According to ML-r2SCAN, Au1 Pd3 Sr8 (C2/m, No. 12) has a λ at the reflectance dip of 421 nm. At the ML-r2SCAN level, Ba1 Ga4 O7 (Pmn2$_1$, No. 31) shows an absolute value of the hydrostatic piezoelectric modulus d$_h$ of 26.2 pC/N.